# Surrogate-model predictions for materials that may not exist (not first-principles results)

| formula | space group | system | method | remark | result |
|---|---|---|---|---|---|
| ZrTaGaSn3O12 | P-1 | temperature: 300 | ML-r2SCAN+rVV10 | - | isotope-pure κ_ph at T = 300 K, averaged over directions (BTE, r2SCAN) 11.9 W m⁻¹ K⁻¹ |
| crystalline IrNi on amorphous HfO2 with 7 O/nm² between them | - | - | ML-DFT-r2SCAN | a learned potential made the glass; this method failed a lab check | effective gate work function φ_m,eff 5.86 eV |
| CaSr2Sn3O9 | C2 | - | ML-DFT-r2SCAN | - | effective mass of a hole (m*_h) 2.85 m0 |
| Ba2Ra2Zn4Bi7 | R3m | - | ML-r2SCAN+rVV10 | - | plasma frequency 2.78 eV |